Estimates for ideal, clean interfaces

With surrogate r2SCAN+rVV10, we obtain for the Nb3Pt (100) [Pm-3n]/Bi4Se3 (0001) [R-3m] interface a work per unit area to separate the interface into two free surfaces of 2.72 J/m2. Calculations on Im-3m W(100) on Fm-3m ErSb(100) with surrogate r2SCAN+rVV10 yield a work per unit area to separate the interface into two free surfaces of 3.47 J/m2. With surrogate r2SCAN+rVV10, we obtain for the MgTiO3 (01-12) [R-3]/BaF2 (111) [Fm-3m] interface a work per unit area to separate the interface into two free surfaces of 1.08 J/m2. With surrogate r2SCAN+rVV10, we obtain for the In (101) [I4/mmm]/Tm2O2S (0001) [P-3m1] interface (remark: this method failed a lab check: work of separation) a work per unit area to separate the interface into two free surfaces of 0.87 J/m2. With surrogate r2SCAN+rVV10, we obtain for the Cu2GeTe3 (010) [Imm2]/YSi (010) [Cmcm] interface a work per unit area to separate the interface into two free surfaces of 1.49 J/m2. Calculations on the TaB2 (10-11) [P6/mmm]/Be (0001) [P63/mmc] interface with surrogate r2SCAN+rVV10 yield a work per unit area to separate the interface into two free surfaces of 2.64 J/m2. With surrogate r2SCAN+rVV10, we obtain for the LaSn3 (100) [Pm-3m]/InGaN2 (010) [Pmc21] [wurtzite (10-10)] interface (remark: this method failed a lab check: work of separation) a work per unit area to separate the interface into two free surfaces of 1.92 J/m2. With surrogate r2SCAN+rVV10, we obtain for Im-3 IrAs3(110) on Pnma SrZrO3(001) a work per unit area to separate the interface into two free surfaces of 1.19 J/m2.